Surrogate-model predictions

crystal	case	functional	remark	ε(+1/0) − E_V [eV]
polar orthorhombic HfO2	lutetium replacing a hafnium atom beside fluorine replacing an oxygen atom	estimated HSE06	shallow levels aren't counted	0.4